Estimates for ideal, clean interfaces

* AuZn (110) (Pm-3m) grown on TbPO4 (100) (I41/amd): surrogate r2SCAN+rVV10 (remark: this method failed a lab check: work of separation) interfacial work of separation 0.71 J m⁻²
* HfO2 (110) (Pca21) grown on Ag2BaSnSe4 (001) (I222): surrogate r2SCAN+rVV10 interfacial work of separation 0.72 J m⁻²